A machine-learned model estimated all of the following values to approximate the stated functional; they are not calculations or measurements. Some random noise has been added.

The predicted relaxed work of separation (impurity left on the energetically preferred surface) for a layer of Bi(0001) on a substrate of B-ended aluminium diboride-type ZrB2(0001) with S at a dose of 3.5e14 cm^-2 sandwiched between them (remark: this method has passed no lab check, and failed one on pairs that react), using ML-r2SCAN+rVV10, is about 1.2 J/m2.
Q: What is the ML-HSE06 neutral-pair binding energy (positive when the pair is more stable than its separate neutral parts) for the nearest-neighbour configuration of the Bi_O substitutional defect and the Hf_i defect in rutile SnO2? A: -0.1 eV.
In this work, the neutral complex binding energy for the nearest-neighbour pair of the Ag_i defect and the W-on-Si substitution in SiGe at the ML-HSE06 level is 1.41 eV.
Estimated pair binding energy (neutral charge states, negative if unbound) for InGaAs2 (P-4m2) with the F_As substitutional defect sitting right next to the Pd-on-In substitution (ML-HSE06): 0.6 eV.
For an interstitial Hf atom where Hf2Ni meets Si(001) (remark: an idealized interface), the dopant segregation energy (best interface site relative to the semiconductor interior, negative if the interface is preferred) at the ML-r2SCAN level of theory is -3.2 eV.
